A fitted model's guesses for real and hypothetical materials (not simulated directly)

[ML-DFT-HSE06] Gd2MgTiO6 (P21/c), (001) surface, from the bulk band edges: VBM depth below vacuum = 6.3 eV
[ML-DFT-HSE06] Cu(N2)(PF6) (P213), (100) surface, from the bulk band edges: VBM depth below vacuum = 9.4 eV
[ML-DFT-HSE06] NOSb (11-1) surface (P21/c, no. 14), from the bulk band edges: VBM depth below vacuum = 6.0 eV
[ML-DFT-HSE06] Ba4Hf3O10 (100) surface (I4/mmm, no. 139), from the bulk band edges: VBM depth below vacuum = 5.3 eV
[ML-DFT-r2SCAN] CaFS2Tl (001) surface (P4/nmm, no. 129), from the bulk band edges: VBM depth below vacuum = 5.4 eV
[ML-r2SCAN+rVV10] As4H10Mn3N4O2S8 (1-10) surface (P-1, no. 2), from the bulk band edges: VBM depth below vacuum = 5.1 eV
[ML-r2SCAN+rVV10] TlAg3HfS4 (P-43m), (331) surface, from the bulk band edges: VBM depth below vacuum = 5.5 eV
[ML-DFT-HSE06] Tl2ZrSeS2 (P21/m), (100) surface, from the bulk band edges: VBM depth below vacuum = 4.2 eV
[ML-r2SCAN+U] AlAsHLiO4 (010) surface (Pmn21, no. 31), from the bulk band edges: VBM depth below vacuum = 7.0 eV
[ML-DFT-r2SCAN] Ba2Cr3O9 (10-1) surface (P21, no. 4), from the bulk band edges: VBM depth below vacuum = 5.4 eV
[ML-DFT-HSE06] CaHg2O2 (R-3m), (0001) surface, from the bulk band edges: VBM depth below vacuum = 6.0 eV
[ML-DFT-r2SCAN] Ga2O9Tb4 (100) surface (P21/c, no. 14), from the bulk band edges (remark: 4f levels left out): VBM depth below vacuum = 5.8 eV